Surrogate-model predictions

When cubic NbRh<sub>3</sub>(100) on a cubic K(100) substrate is calculated with surrogate r²SCAN+rVV10, the W<sub>sep</sub> is 1.37 J/m².